Estimates, from a fitted model

Columns: ML-estimated energy gap [eV]; ML-estimated formation enthalpy [eV/at.]; ML-estimated shear modulus [GPa]; ML-estimated thermal conductivity [W m⁻¹ K⁻¹]
K3PrS3, 3.0, -1.76, 13.9, 1.39
Mg4Te3S, 3.4, -1.21, 14.0, 3.39
Fe0.8Ag0.2Se, 0.75, -0.33, 15.3, 2.15
Sb0.2As0.8OsSe, 0.9, -0.32, 102, 6.7
LiMg2AlS4, 4.7, -1.60, 21.3, 4.59
Ca1.75Sr0.25Sb2O7 [Fd-3m, No. 227], 4.3, -2.43, 90, 2.82
Ga0.938In0.062As0.1Sb0.9 [F-43m], 0.63, -0.21, 32.5, 7.6
P2SiS4, 2.8, -0.43, 9.5, 3.13
Sc2Cr3O12, 2.4, -2.33, 21.6, 4.20
Mg0.05Zn0.95Al2Se3S, 3.6, -1.11, 26.5, 2.72
Ba3Dy2Ta4Se16, 1.1, -1.46, 19.9, 0.56
Yb3SbO7, 3.9, -3.16, 79, 2.40
Tl4InPSe6, 1.6, -0.40, 8.6, 0.283
Al3AsP2, 2.2, -0.76, 47.3, 29.2
FeCl2.4Br0.6 [R-3, No. 148], 2.0, -0.99, 10.8, 1.68
Rb3NaTb3YbSe8, 2.2, -1.92, 21.5, 1.21
Ba1.9Sr0.1FePtO6, 0.8, -2.02, 50.1, 2.05
CaBiClS2, 1.6, -1.45, 20.0, 1.03
ZrZn6As4PbS19, 2.1, -0.61, 17.9, 1.14
Cd0.04Hg0.96Cl2, 4.3, -0.79, 6.5, 0.56
Ca0.8Mg0.2S, 4.3, -2.32, 42.7, 6.6
KBr0.97I0.03 [Fm-3m], 7.0, -2.03, 7.5, 2.80
FeHo(SeO3)3, 2.7, -1.65, 27.8, 1.98
Ba0.93Sr0.07Se, 3.4, -2.32, 23.2, 3.11